Estimates for ideal, clean interfaces

Crystal	Theory	Remark	Result
cubic Ni₃Si(110)/cubic Rb₂Te(110) stack	ML-predicted r2SCAN+rVV10	this method failed a lab check: work of separation	separation work 1.17 J m-2
P63/mmc Co(10-10) on Pm-3m SrHg(110)	ML-predicted r2SCAN+rVV10	-	separation work 2.46 J m-2
cubic Co(110)/rhombohedral CdCN₂(011̄2) stack	ML-predicted r2SCAN+rVV10	this method failed a lab check: work of separation	separation work 1.23 J m-2
hexagonal ZrNi₃(0001)/cubic Fe(100) stack	ML-predicted r2SCAN+rVV10	-	separation work 3.85 J m-2
tetragonal Mo₂N(100)/trigonal Ni₂In₃(0001) stack	ML-predicted r2SCAN+rVV10	-	separation work 2.24 J m-2
cubic NiAl(110)/orthorhombic BaCu₄S₃(010) stack	ML-predicted r2SCAN+rVV10	this method failed a lab check: work of separation	separation work 0.64 J m-2
hexagonal Pt₂B(0001)/hexagonal Ti₃Al(0001) stack	ML-predicted r2SCAN+rVV10	-	separation work 5.27 J m-2
RuAl(110) on NiSi(011) (MnP structure)	ML-predicted r2SCAN+rVV10	this method has passed no lab check, and failed one on pairs that react	ideal work of separation (W_sep) 3.61 J m-2
Fm-3m Ag(100) on Immm Nb3B4(001)	ML-predicted r2SCAN+rVV10	-	separation work 2.71 J m-2
cubic HfC(100)/cubic FeNi₃(100) stack	ML-predicted r2SCAN+rVV10	-	separation work 3.1 J m-2
cubic Rh(100)/cubic TiRu(110) stack	ML-predicted r2SCAN+rVV10	-	separation work 5.48 J m-2
tetragonal HfSiS(001)/tetragonal TiAl₃(101) stack	ML-predicted r2SCAN+rVV10	-	separation work 1.4 J m-2